Surrogate-model predictions

hexagonal NbGe2 (10-10)/tetragonal TiAl (101) junction by ML-estimated r²SCAN+rVV10 => work of separation 3.27 J/m²
Pm-3m TaIr3(110) on Pm-3m ScRh3(111) by ML-estimated r²SCAN+rVV10 => work of separation 4.62 J/m²
Cmcm ScGe(010) on Amm2 BaTiO3(010) by ML-estimated r²SCAN+rVV10 (remark: this method failed a lab check: work of separation) => work of separation 1.43 J/m²
Y(0001) on WO2(111) (tugarinovite structure) by ML-estimated r²SCAN+rVV10 (remark: this method has passed no lab check, and failed one on pairs that react) => work of separation 2.78 J/m²